Learned estimates of DFT results

Zn0.4375Mg0.5625Se/InAs on GaSb(001) / ML-HSE06 with spin–orbit coupling (remark: this method failed a lab check) / electron barrier from the first layer into the second -1.06 eV
InGaAs (In fraction 0.4375)/HgZnS (Hg fraction 0.5), pseudomorphic on GaSb(001) / ML-HSE06 with spin–orbit coupling (remark: this method failed a lab check) / electron barrier from the first layer into the second -0.03 eV
ZnSTe (Te fraction 0.6875)/CdMgS (Cd fraction 0.125), pseudomorphic on GaAs(001) / ML-HSE06 with spin–orbit coupling (remark: this method failed a lab check) / electron barrier from the first layer into the second 0.00 eV
In₀.₉₃₇₅Al₀.₀₆₂₅As₀.₈₇₅Sb₀.₁₂₅/In₀.₂₅Al₀.₇₅As₀.₁₈₇₅Sb₀.₈₁₂₅, pseudomorphic on In₀.₉₃₇₅Al₀.₀₆₂₅As(001) / ML-HSE06 with spin–orbit coupling (remark: this method failed a lab check) / electron barrier from the first layer into the second 1.28 eV